NaAlW2O8 in #164
functional: ML-r²SCAN shifted to the HSE06 gap
estimated absorption onset energy minus bandgap: 0.121 eV

Rb2InTc2Br5Cl8 in P-4m2
functional: ML-r²SCAN+rVV10 shifted to the HSE06 gap
estimated absorption onset energy minus bandgap: 0.117 eV

Ni2Mn3O8 in #186
functional: ML-r²SCAN+U shifted to the HSE06 gap
estimated absorption onset energy minus bandgap: 0.244 eV

NpCa2Cl8 in #12
functional: ML-r²SCAN+rVV10 shifted to the HSE06 gap
estimated absorption onset energy minus bandgap: 0.284 eV

NH4PbBP2O8(OH) in #14
functional: ML-r²SCAN+U shifted to the HSE06 gap
estimated absorption onset energy minus bandgap: 0.129 eV

Sc7VTe2W3O26 in #14
functional: ML-r²SCAN shifted to the HSE06 gap
estimated absorption onset energy minus bandgap: 0.124 eV

Sb3MnO7 in Pm
functional: ML-r²SCAN+U shifted to the HSE06 gap
estimated absorption onset energy minus bandgap: 0.177 eV

SiOSe in #5
functional: ML-r²SCAN+rVV10 shifted to the HSE06 gap
estimated absorption onset energy minus bandgap: 0.615 eV

PdNi(SO4)2 in #14
functional: ML-r²SCAN+U shifted to the HSE06 gap
estimated absorption onset energy minus bandgap: 0.137 eV

RbPbAlBr6 in P312
functional: ML-r²SCAN+rVV10 shifted to the HSE06 gap
estimated absorption onset energy minus bandgap: 0.080 eV

Fe3Ge2F12 in P21/c
functional: ML-r²SCAN+U shifted to the HSE06 gap
estimated absorption onset energy minus bandgap: 0.359 eV

Ca(GaH4)2 in #122
functional: ML-r²SCAN shifted to the HSE06 gap
estimated absorption onset energy minus bandgap: 0.375 eV

Sb3SeI4Cl3 in P4/mmm
functional: ML-r²SCAN+rVV10 shifted to the HSE06 gap
estimated absorption onset energy minus bandgap: 0.482 eV

Te8H6N3NaO2 in #15
functional: ML-r²SCAN+rVV10 shifted to the HSE06 gap
estimated absorption onset energy minus bandgap: 0.176 eV

InGa2Te3O in #9
functional: ML-r²SCAN+rVV10 shifted to the HSE06 gap
estimated absorption onset energy minus bandgap: 0.260 eV

Sr2CaSO6 in #43
functional: ML-r²SCAN shifted to the HSE06 gap
estimated absorption onset energy minus bandgap: 0.738 eV

Co2Si3PbO9 in Pnma
functional: ML-r²SCAN shifted to the HSE06 gap
estimated absorption onset energy minus bandgap: 0.172 eV

K2TcOCl5 in Pnma
functional: ML-r²SCAN+rVV10 shifted to the HSE06 gap
estimated absorption onset energy minus bandgap: 0.091 eV

Ca2FeCoBO6 in #139
functional: ML-r²SCAN shifted to the HSE06 gap
estimated absorption onset energy minus bandgap: 0.570 eV

Cs4Rb2SbAs in #187
functional: ML-r²SCAN shifted to the HSE06 gap
estimated absorption onset energy minus bandgap: 0.402 eV

Sr2BiGa11O20 in #8
functional: ML-r²SCAN shifted to the HSE06 gap
estimated absorption onset energy minus bandgap: 0.144 eV

Y6Cr2O15 in Ccc2
functional: ML-r²SCAN shifted to the HSE06 gap
estimated absorption onset energy minus bandgap: 0.083 eV

RbCaRhCl6 in #149
functional: ML-r²SCAN+rVV10 shifted to the HSE06 gap
estimated absorption onset energy minus bandgap: 0.052 eV

K4Ru2OF10 in #139
functional: ML-r²SCAN+rVV10 shifted to the HSE06 gap
estimated absorption onset energy minus bandgap: 0.058 eV